Estimates for ideal, clean interfaces

{"compound": "HfTe3(001)/PdSe2(001) junction", "method": "ML-r²SCAN+rVV10", "remark": "this method failed a lab check: work of separation", "interface separation energy [J/m²]": 0.35}
{"compound": "LaTe(100)/HoAs(100) junction", "method": "ML-r²SCAN+rVV10", "interface separation energy [J/m²]": 0.92}
{"compound": "Ge(110)/MoO3(100) junction", "method": "ML-r²SCAN+rVV10", "interface separation energy [J/m²]": 0.7}
{"compound": "NbAs2(001)/TmMg(110) junction", "method": "ML-r²SCAN+rVV10", "interface separation energy [J/m²]": 3.63}
{"compound": "P6/mmm CoSn(10-10) on Fm-3m Rh(100)", "method": "ML-r²SCAN+rVV10", "interface separation energy [J/m²]": 4.45}
{"compound": "Mo(110) on Sr-ended SrSnO3(010)", "method": "ML-r²SCAN+rVV10", "remark": "this method failed a lab check: a work of adhesion's change between two substrates", "work of interfacial separation per unit area [J/m²]": 1.25}
{"compound": "Ba2In2O5(100)/LaOBr(001) junction", "method": "ML-r²SCAN+rVV10", "interface separation energy [J/m²]": 0.91}
{"compound": "hexagonal Co(10-11)/PbSe(110) junction", "method": "ML-r²SCAN+rVV10", "remark": "this method failed a lab check: work of separation", "interface separation energy [J/m²]": 1.57}
{"compound": "W5Si3(101)/Nb2B3(010) junction", "method": "ML-r²SCAN+rVV10", "interface separation energy [J/m²]": 4.35}
{"compound": "P63/mmc Lu(10-10) on P63/mmc Mg3BN3(10-10)", "method": "ML-r²SCAN+rVV10", "remark": "this method failed a lab check: work of separation", "interface separation energy [J/m²]": 2.32}
{"compound": "C2/m NbAs2(10-1) on C2/m Nb6C5(110)", "method": "ML-r²SCAN+rVV10", "interface separation energy [J/m²]": 2.65}
{"compound": "Tl(0001)/CaCrO4(100) junction", "method": "ML-r²SCAN+rVV10", "remark": "this method failed a lab check: work of separation", "interface separation energy [J/m²]": 0.49}
{"compound": "Ti2N(110)/WC(10-10) junction", "method": "ML-r²SCAN+rVV10", "interface separation energy [J/m²]": 5.04}
{"compound": "RuTe2(100)/BaHBr(001) junction", "method": "ML-r²SCAN+rVV10", "interface separation energy [J/m²]": 0.46}
{"compound": "CoSn(20-21)/PbI2(0001) junction", "method": "ML-r²SCAN+rVV10", "remark": "this method failed a lab check: work of separation", "interface separation energy [J/m²]": 0.28}
{"compound": "NiAl(110) on AlF3(01−12)", "method": "ML-r²SCAN+rVV10", "remark": "this method failed a lab check: a work of adhesion's change between two substrates", "work of interfacial separation per unit area [J/m²]": 0.39}